Surrogate-model predictions

bulk hexagonal BN, O substituting for N adjacent to the Ga_B substitutional defect; ML-HSE06; defect-pair binding energy for Ga_B(0) + O_N(0) → Ga_B–O_N(0): 2.52 eV
monoclinic ZrO2, first-neighbour pair formed by interstitial Cr and Y on the Zr sublattice; surrogate HSE06; association energy for Y_Zr(-1) + Cr_i(+3) → Y_Zr–Cr_i(+2): 0.84 eV
α-quartz SiO2, interstitial C next to interstitial H; estimated HSE06; complex binding energy, C_i(0) + H_i(-1) → C_i–H_i(-1): 3.52 eV
silicon, single Mn interstitial directly beside the Mn interstitial; estimated HSE06; complex binding energy for total charge 0: 1.13 eV